Machine-learning estimates for possibly hypothetical materials (not simulated directly).

Q: What does ML-r2SCAN meta-GGA give for hexagonal V3AlC2 (P6_3/mmc)?
A: The shear modulus is 163 GPa.

Q: What does ML-r2SCAN+U give for tetragonal K2Rb2Cr2GeF14 (P-4m2)?
A: The m_h is 47 mₑ.

Q: What does ML-r2SCAN meta-GGA give for crystalline W3Ru on amorphous ZrO2 (remark: a learned potential made the glass; this method failed a lab check)?
A: The effective work function (EWF) is 4.12 eV.

Q: What does ML-r2SCAN+rVV10 with HSE06 band edges give for a Fd-3m C(111)/R-3m ScOF(0001) stack?
A: The valence-band edge of the film above that of the substrate is 0.66 eV.

Q: What does ML-r2SCAN+rVV10 with HSE06 band edges give for Pm-3m NdHg(111) on top of R3m InSe(0001) (remark: this method failed a lab check; 4f levels left out)?
A: The barrier height Φ_Bn is 0.66 eV.

Task: estimate the ML-r2SCAN+rVV10 result for amorphous Zn55Sn35W10 oxide (remark: a learned potential made the glass).
Answer: material density 6.31 g/cm3

Q: What does ML-r2SCAN meta-GGA give for tetragonal Co9Si3Ni4Bi2C (I4/mmm)?
A: The shear modulus is 61 GPa.

Q: What does ML-r2SCAN meta-GGA give for the (0001) surface of Mg3Zr3C5 (P63/mmc)?
A: The surface energy per unit area is 0.81 J/m^2.

Q: What does ML-r2SCAN+U give for the (111) surface of LaVO4 (P-1)?
A: The VBM depth below vacuum is 7.12 eV.

Q: What does ML-r2SCAN meta-GGA give for a (011)-oriented triclinic KSb2(PO4)(SO4)2 surface (P-1) (from the bulk band edges)?
A: The VBM depth below vacuum is 6.98 eV.

Q: What does ML-DD-RSH-CAM give for Zr substituting for Dy (Zr_Dy) in double perovskite Sr2DyNbO6 (remark: further charges may be stable; 4f levels left out)?
A: The E(0/+) - E_VBM is 5.32 eV.

Task: estimate the ML-HSE06 hybrid DFT result for interstitial Li in Li2V4O11 (C2/m) (remark: further charges may be stable).
Answer: E(0/+) - E_VBM 2.78 eV

Task: estimate the ML-r2SCAN meta-GGA result for amorphous silicon yttrium oxide (Y/(Si+Y) = 0.04) (remark: a learned potential made the glass).
Answer: zero-frequency dielectric constant 4.13

Q: What does ML-r2SCAN+rVV10 with HSE06 band edges give for P4/nmm TmOI(001) on R3m RbIO3(11-20), fit 2 (remark: 4f levels left out)?
A: The valence-band edge of the film above that of the substrate is 0.11 eV.

Task: estimate the ML-DD-RSH-CAM with spin-orbit coupling result for rhombohedral LiIn2Al3S8 (R3m).
Answer: predicted bandgap energy 2.81 eV

Q: What does ML-r2SCAN meta-GGA give for amorphous TiScOx (Ti:Sc = 54:46) (remark: a learned potential made the glass)?
A: The form. energy is -3.07 eV/atom.